Surrogate-model predictions

{"formula": "R32 Ni3Se2(10-11) on F-43m BeTe(110)", "xc": "surrogate r2SCAN+rVV10", "remark": "this method failed a lab check: work of separation", "work of separation [J/m^2]": 0.37}
{"formula": "C2/m TiO(20-1) on P42/mnm MgH2(110)", "xc": "surrogate r2SCAN+rVV10", "remark": "this method failed a lab check: work of separation", "work of separation [J/m^2]": 1.05}
{"formula": "C2/m tantalum ditelluride (20-1)/P4132 Ta3Al2C(110) junction", "xc": "surrogate r2SCAN+rVV10", "work of separation [J/m^2]": 1.43}
{"formula": "Pm-3m ZrRh3(100)/C2/m Ni3Sn4(001) junction", "xc": "surrogate r2SCAN+rVV10", "work of separation [J/m^2]": 4.3}